Predictions of a model fitted to DFT for possibly hypothetical materials:

ML-r2SCAN+rVV10 run on MgAl3InCl14 (C2) finished: electron effective mass m* = 2.1 m0
ML-r²SCAN run on Cu2 F1 O2 Rh1 (P-1, no. 2) finished: electron effective mass m* = 1.5 m0
ML-r²SCAN run on Ge1 Mg2 O12 Si1 W2 (P-31c, no. 163) finished: electron effective mass m* = 1.6 m0
ML-r²SCAN run on La2Zn4Co2CuPdO12 (P31) finished: electron effective mass m* = 5 m0
ML-r²SCAN run on Dy4 Ga1 S9 Sb1 (Aea2, no. 41) finished: electron effective mass m* = 2.6 m0
ML-r²SCAN run on Al1 O12 P2 Te1 V1 (Cc, no. 9) finished: electron effective mass m* = 4 m0
ML-r2SCAN+U run on Li1 Mn3 O8 Zn2 (C2/m, no. 12) finished: electron effective mass m* = 1.1 m0
ML-r2SCAN+rVV10 run on Cs1 K2 O16 Rb1 Re4 (P-3m1, no. 164) finished: electron effective mass m* = 9 m0
ML-r²SCAN run on As2 F13 H4 N1 Sb2 (C2, no. 5) finished: electron effective mass m* = 2.4 m0
ML-r²SCAN run on lanthanum fluoride molybdate (P21/c, no. 14) finished: electron effective mass m* = 5 m0
ML-r2SCAN+rVV10 run on Sn2GeCl6 (P-1) finished: electron effective mass m* = 0.8 m0
ML-r2SCAN, without spin-orbit coupling, over all directions run on O8 Pt3 Sn1 (Immm, no. 71) finished: electron effective mass m* = 0.8 m0
ML-r²SCAN run on Al3 Be2 N6 P1 (P31m, no. 157) finished: electron effective mass m* = 0.5 m0
ML-HSE06 with spin-orbit coupling where it matters, over all directions run on Ba2 S6 Th1 (P42/nmc, no. 137), carriers: electrons finished: electron effective mass m* = 0.6 m0
ML-r2SCAN+rVV10 run on Cd2 Mg1 P6 Pa2 Zn1 (C2/m, no. 12) finished: electron effective mass m* = 1.5 m0
ML-r2SCAN+U run on Ni1 O6 Sb1 Sc2 (P-1, no. 2) finished: electron effective mass m* = 4 m0